| Formula | Symmetry | Method | Estimated band gap [eV] |
|---|---|---|---|
| triclinic Ba₂Cu(AsO₄)₂ | P1̄ | ML-r2SCAN | 1.9 |
| monoclinic InPbBSe₅ | C2/m | ML-r2SCAN+rVV10 | 0.4 |
| tetragonal Ta₃C₄F | P4̄m2 | ML-r2SCAN | 0.0 |
| C12F9IMnO8 | P-1 | ML-r2SCAN+rVV10 | 2.3 |
| cubic AgAs₄S₈ | F4̄3m | ML-r2SCAN | 0.0 |
| C10H7P3 | P3m1 | ML-r2SCAN+rVV10 | 2.9 |
| orthorhombic La₃GaSi | Fmmm | ML-r2SCAN | 0.0 |
| orthorhombic Cs₂ZnSiTe₄ | Pmn2₁ | ML-r2SCAN | 1.6 |